However they are worded, all statements below give machine-learned estimates of the named method's results, not calculations or measurements. Some random noise has been added.

In surrogate r2SCAN+rVV10, the film-substrate work of separation (including relaxation, with the impurity remaining on the surface where it is more stable) associated with Cr(110) on C-ended WC(0001) (tungsten carbide structure) with 1.4e15 Zr atoms per square centimetre between them (remark: this method has passed no lab check, and failed one on pairs that react) is 4.5 J/m².
System: La occupying one Ge site and an interstitial Pd atom on neighbouring sites in germanium (remark: all defects neutral); functional: surrogate HSE06; pairwise binding energy: 2.0 eV.
Within the surrogate HSE06 approximation, the pair binding energy for the H_Si substitutional defect as a nearest neighbour of Ta on the Ge sublattice in SiGe (remark: all defects neutral) takes the value 2.57 eV.
If you need the neutral complex binding energy for substitutional B on the Si site and an extra C atom between lattice sites side by side in SiGe (F-43m), surrogate HSE06 gives 1.9 eV.
Using surrogate r2SCAN, we find that the segregation energy (energy change on moving the dopant from inside the semiconductor to its most stable interface site) for one F atom in an interstitial position at the junction of amorphous AlO1.29N0.14 and Si(001) (remark: an idealized interface; a learned potential made the glass) is about -1.6 eV.
Using surrogate HSE06, we find that the neutral-pair binding energy for a complex of La substituting for Ge and an interstitial N atom at nearest-neighbour separation in SiGe (F-43m) is 2.44 eV.
Surrogate r2SCAN puts the work of separation (relaxed, with the impurity staying on whichever surface gives the lower energy) for the interface between Ru(0001) and baddeleyite-type HfO2(-111) containing Cl at a dose of 4.6e14 cm^-2 (remark: not checked against measurements) at 0.15 J/m2.
The separation energy per unit area (after relaxation, impurity kept on the side that minimizes the energy) obtained with surrogate r2SCAN for the Cu(111)/B-ended rhenium diboride-type ReB2(0001) interface after the addition of Ti at a dose of 7.9e14 cm^-2 (remark: not checked against measurements) is 2.9 J/m².
The binding energy for one Na atom in an interstitial position taken up by a single Si vacancy in HfSiO4 (I41/amd) (remark: all defects neutral), according to surrogate HSE06, is 6.87 eV.
For reference, the surrogate HSE06 pairing energy (isolated neutral defects minus neutral pair, positive if bound) for the nearest-neighbour pair of the Br_O substitutional defect and a vacancy on the O sublattice in ZrSiO4 is 1.7 eV.
If surrogate HSE06 is used for Y substituting for La with an interstitial Pt atom as its nearest neighbour in La2O3, the resulting neutral complex binding energy is about 0.9 eV.
The dopant segregation energy that surrogate r2SCAN assigns to Ta at an interstitial site at the interface of amorphous Y0.9Hf0.1O1.55 on SiGe3(001) (remark: an idealized interface; a learned potential made the glass) is -3.80 eV.
Here the segregation energy (final minus initial energy as the dopant leaves the semiconductor interior for the best interface site) for Bi occupying one Si site located at the Si(001)/amorphous Al0.6Ti0.4O1.7 boundary (remark: an idealized interface; a learned potential made the glass) is given by surrogate r2SCAN as -0.58 eV.
The short answer is that the surrogate r2SCAN interfacial work of separation (both surfaces relaxed, impurity retained by the one that binds it more strongly) for the Sb(0001)/LaPO4(010) (monazite structure) stack with Zr at 1.12 monolayer coverage between the layers (remark: not checked against measurements) is 0.0 J/m².
